Machine-learning estimates for known or invented materials

## NiSi2 on top of Ge(111)
ML-r2SCAN with HSE06 band edges results
remark: this method failed a lab check
hole Schottky barrier: 0.1 eV

## Pd3Pb on top of O-terminated diamond(100)
ML-r2SCAN with HSE06 band edges results
remark: this method failed a lab check
hole Schottky barrier: 2.2 eV

## Ni2Ge on top of SiGe(100)
ML-r2SCAN with HSE06 band edges results
remark: this method failed a lab check
hole Schottky barrier: 0.3 eV

## Pd5In3 on β-Ga2O3(100)
ML-r2SCAN with HSE06 band edges results
remark: this method failed a lab check
hole Schottky barrier: 3.6 eV

## Co2Si on SiGe(110)
ML-r2SCAN with HSE06 band edges results
remark: this method failed a lab check
hole Schottky barrier: 0.4 eV

## PtAl2 on Si(001), with segregated Mo
ML-r2SCAN with HSE06 band edges results
remark: this method failed a lab check
hole Schottky barrier: 0.5 eV

## Mg on O-terminated diamond(001)
ML-r2SCAN with HSE06 band edges results
remark: this method failed a lab check
hole Schottky barrier: 1.6 eV

## Sn on top of diamond(110)
ML-r2SCAN with HSE06 band edges results
remark: this method failed a lab check
hole Schottky barrier: 1.1 eV

## Nb3Sb on diamond(110)
ML-r2SCAN with HSE06 band edges results
remark: this method failed a lab check
hole Schottky barrier: 1.0 eV

## Nb6C5 on top of ZnO(000-1)
ML-r2SCAN with HSE06 band edges results
remark: this method failed a lab check
hole Schottky barrier: 2.5 eV

## ReB2 on top of O-terminated diamond(100)
ML-r2SCAN with HSE06 band edges results
remark: this method failed a lab check
hole Schottky barrier: 2.3 eV

## Nb2AlC on top of InAlAs2(001)
ML-r2SCAN with HSE06 band edges results
remark: this method failed a lab check
hole Schottky barrier: 0.9 eV